Machine-learning estimates, not calculations

| Crystal | Space group | Case | Method | Result |
|---|---|---|---|---|
| InGaZnO4 | P2/m | Hf substituting for In and Ca on the Ga sublattice on neighbouring sites, an ordered alloy | surrogate HSE06 | binding energy (positive if they attract) (Ca_Ga(-1) + Hf_In(+1) → Ca_Ga–Hf_In(0)) 0.44 eV |
| Ge-I | - | complex of Be on the Ge site and Ni substituting for Ge | surrogate HSE06 | E_B (neutral) 0.39 eV |
| wurtzite ZnO | - | complex of an interstitial Cl atom and a single O vacancy at nearest-neighbour separation | ML-predicted HSE06 | charge-conserving binding energy for v_O(+2) + Cl_i(+1) → v_O–Cl_i(+3) -0.63 eV |
| alpha-Al2O3 | - | complex of Zr in place of one Al atom and an extra, interstitial Cu atom | surrogate HSE06 | binding energy (positive if they attract) (between neutral defects) 2.14 eV |
| zinc-blende GaSb | - | one Ba atom in place of a host Ga atom directly beside Mn on the Ga sublattice | ML-HSE06 | binding energy (positive if they attract) (between neutral defects) 0.15 eV |
| bixbyite In2O3 | - | Ag on In's site next to Cd on In's site | estimated HSE06 | binding energy (positive if they attract) (between neutral defects) 0.76 eV |
| zinc-blende SiGe | F-43m | one Ga atom in place of a host Si atom as a nearest neighbour of the Se-on-Ge substitution, an ordered alloy | ML-predicted HSE06 | complex binding energy for total charge 0 0.79 eV |
| 4H-SiC | P63mc | nearest-neighbor pair of a Fe_i interstitial and Te at a Si site | surrogate HSE06 | binding energy of the pair in charge state 0 0.62 eV |
| hexagonal La2O3 | - | Cd occupying one La site adjacent to N on the O sublattice | ML-predicted HSE06 | pair binding energy at total charge -1 0.32 eV |
| 2H-MoS2 | P63/mmc | nearest-neighbor pair of a Mo vacancy and a Hf_Mo substitution | ML-estimated HSE06 | stabilization energy of the pair in Hf_Mo(-1) + v_Mo(-1) → Hf_Mo–v_Mo(-2) 0.84 eV |
| Hf0.5Zr0.5O2 in hafnia's polar orthorhombic form, with Hf and Zr in alternate (001) planes | - | empty O lattice site next to substitutional Fe on the Zr site | estimated HSE06 | stabilization energy of the pair in Fe_Zr(+1) + v_O(+2) → Fe_Zr–v_O(+3) 0.26 eV |
| polar orthorhombic HfO2 | - | nearest-neighbor pair of interstitial O and substitutional Be on the Hf sublattice | ML-predicted HSE06 | binding energy of the pair in charge state 0 1.97 eV |
| zinc-blende ZnSe | F-43m | substitutional P on the Zn site immediately neighbouring an extra Zn atom between lattice sites | ML-estimated HSE06 | binding energy with the Fermi level at the valence band's top -0.29 eV |
| wurtzite AlN | - | extra C atom between lattice sites with Br at a site normally held by N as its nearest neighbour | ML-predicted HSE06 | energy released by the reaction Br_N(0) + C_i(-2) → Br_N–C_i(-2) 1.22 eV |
| wurtzite GaN | - | substitutional Sb on the Ga sublattice beside Li substituting for Ga | surrogate HSE06 | association energy for Li_Ga(-1) + Sb_Ga(+2) → Li_Ga–Sb_Ga(+1) 1.23 eV |
| ZnTe | F-43m | nearest-neighbour pair of the Te vacancy and a vacant Te site | ML-predicted HSE06 | binding energy (positive if they attract) (between neutral defects) 0.41 eV |
| anatase (TiO2) | - | Ge_Ti-H_i complex | ML-HSE06 | binding energy at E_F = the conduction band's bottom 0.1 eV |
| bulk 2H-WSe2 | - | Re in place of one W atom next to a Sr_W substitution | surrogate HSE06 | binding energy (positive if they attract) (between neutral defects) 1.32 eV |
| zinc-blende CdTe | F-43m | Ga-on-Cd substitution as a nearest neighbour of the Si_Te substitutional defect | ML-estimated HSE06 | neutral-state association energy 1 eV |
| β-Si3N4 | - | P on Si's site next to Sr on Si's site | ML-predicted HSE06 | binding energy associated with P_Si(+1) + Sr_Si(-1) → P_Si–Sr_Si(0) 1.34 eV |
| cubic Sc2O3 | Ia-3 | substitutional aluminum on the scandium sublattice paired with interstitial manganese | ML-estimated HSE06 | reaction energy gain for Al_Sc(0) + Mn_i(+2) → Al_Sc–Mn_i(+2) 0.69 eV |
| orthorhombic Si2N2O | - | nearest-neighbor pair of interstitial Ni and Re at a Si site | estimated HSE06 | charge-conserving binding energy for Re_Si(+1) + Ni_i(0) → Re_Si–Ni_i(+1) 0.84 eV |
| α-quartz SiO2 | - | C_Si-N_i complex | ML-estimated HSE06 | equilibrium binding energy at the conduction band's bottom 0.89 eV |
| hafnon (HfSiO$_4$) | - | interstitial vanadium atom complexed with a beryllium-on-silicon substitution | ML-estimated hybrid DFT (HSE06) | pairing energy for (Be$_\text{Si}$-vanadium$_\text{i}$)$^{3+}$ from Be$_\text{Si}^{0}$ + vanadium$_\text{i}^{3+}$ (isolated defects minus complex) 1.93 eV |